Machine-learning estimates, not calculations

Crystal; Theory; Remark; Interfacial work of separation [J/m2]
film of cubic CoSi(100) on tetragonal Ba₃In₂O₆(001); ML-r²SCAN+rVV10; this method failed a lab check: work of separation; 1.83
film of zircon-type ZrSiO₄(110) on rhombohedral SrZrN₂(101̄4); ML-r²SCAN+rVV10; -; 0.98
F-43m CuI(111)A on P63mc CdS(0001)A; ML-r²SCAN+rVV10; -; 0.61
film of fcc Pd(111) on AuCu3-type TmIn₃(111); ML-r²SCAN+rVV10; -; 3.46